Estimates from a network trained on simulations for materials that may not exist (not calculations):

According to ML-r2SCAN meta-GGA, glassy Si–Al–O–N (29.2 at.% Si, 11.4 at.% Al, 27.3 at.% O and 32.1 at.% N) (remark: a learned potential made the glass) has a dielectric constant κ (static) of 8.
According to ML-r2SCAN+rVV10, the copper telluride CuTe3 (R-3m, rhombohedral) has a heat of formation of 0.0 eV/atom.
According to ML-r2SCAN+rVV10, a film of P21/c HfO2(10-1) on P63mc BeO(10-10) (remark: this method failed a lab check) has an ideal work of separation (W_sep) of 1.5 J/m².
At the ML-r2SCAN with HSE06 band edges level, a VNi2Ga/6H-SiC(000-1) Schottky junction (remark: this method failed a lab check) shows a Schottky barrier height for electrons of 1.1 eV.